Crystal & Space group & System & Theory & Remark & Result \\
\hline
GdMoO4Cl & C2/m & Vac_{Gd} migration, ion charge: 2, path: the easiest & ML-HSE06 on a learned potential's paths & - & migration barrier 2.08 eV \\
NaNpAsO6 & C2 & - & ML-r2SCAN+U & - & formation energy -2.21 eV/atom \\
MnGaSi & Fdd2 & - & ML-r2SCAN & - & bulk modulus 134 GPa \\
amorphous Li35.9Si15.4O48.7 & - & - & ML-r2SCAN+rVV10 & a learned potential made the glass & formation energy -2.66 eV/atom \\
CoCu2SnAs3 & P4/nmm & - & ML-r2SCAN+rVV10 & - & predicted band gap 0.00 eV \\
Sr2Cu2CoO7 & P1 & - & ML-r2SCAN+U & - & predicted band gap 0.00 eV \\
CrC4 & I4/m & - & ML-r2SCAN & - & shear modulus 103 GPa \\
Tb6Lu4Al5Ni10 & R-3m & - & ML-r2SCAN & - & shear modulus 43.0 GPa \\
Ti3Sn9S16O8 & Pna21 & - & ML-r2SCAN & - & bulk modulus 47.6 GPa \\
SrTi0.75Sn0.25O3/lead metastannate heterojunction, coherently strained to (001)-oriented SrTiO3 & - & - & an ML model of a dielectric-dependent hybrid + SOC & this method failed a lab check & hole barrier from the first layer into the second -0.62 eV \\
Ge3SeS5 & P31m & F replacing S, in the growth environment that most promotes this defect & ML-r2SCAN with HSE06 band edges & further charges may be stable & formation energy with Fermi level in mid gap 0.21 eV \\
In2Cu3SnTe4 & P3 & - & ML-r2SCAN & without LO-TO splitting & highest zone-center phonon frequency 177 cm-1 \\